These calculated values have been blurred a little, so none is exact

crystal & space group & case & functional & complex binding energy (positive means attraction) for (Cl(O)–Nb(Zr))^{2-} formed from Cl(O)^{-} + Nb(Zr)^{-} [eV] \\
\hline
monoclinic ZrO2 & P2_1/c, monoclinic & Nb(Zr)-Cl(O) complex & approximate hybrid DFT (HSE06) & 0.42 \\